Estimates for ideal, clean interfaces

compound; functional; remark; ideal work of separation [J m⁻²]
KBiS2 (11-20) (R-3m) grown on CdBr2 (0001) (P6_3mc) [4H polytype]; ML-estimated r2SCAN+rVV10; -; 0.27
RbAlF4 (100) (P4/mbm) grown on ScVO4 (100) (I4_1/amd); ML-estimated r2SCAN+rVV10; -; 0.73
Cu3Au (110) (Pm-3m) grown on Tm2O3 (110) (Ia-3); ML-estimated r2SCAN+rVV10; this method failed a lab check: work of separation; 1.79
GaO2H (100) (Pnma) grown on NaLuS2 (10-14) (R-3m); ML-estimated r2SCAN+rVV10; -; 0.43
W (100) (Im-3m) grown on NbP (101) (I4_1md); ML-estimated r2SCAN+rVV10; -; 5.13
Cmcm NiB(010) on P6/mmm YSi2(11-20); ML-estimated r2SCAN+rVV10; -; 2.03
Ti3InN (111) (Pm-3m) grown on YCu5 (0001) (P6/mmm); ML-estimated r2SCAN+rVV10; -; 3.65
Hf2Si (101) (I4/mcm) grown on Ti3SiC2 (0001) (P6_3/mmc); ML-estimated r2SCAN+rVV10; -; 3.71
Y4C5 (100) (Pbam) grown on Cu2ZnSiS4 (010) (Pmn2_1); ML-estimated r2SCAN+rVV10; this method failed a lab check: work of separation; 1.09
Co (0001) on FeSi-structured CoSi (110); ML-estimated r2SCAN+rVV10; this method has passed no lab check, and failed one on pairs that react; 3.6
PtSb (10-10) (P6_3/mmc) grown on RbLaS2 (10-11) (R-3m); ML-estimated r2SCAN+rVV10; this method failed a lab check: work of separation; 0.38
Co (10-11) (P6_3/mmc) grown on Pt3Si (10-1) (C2/m); ML-estimated r2SCAN+rVV10; -; 3.83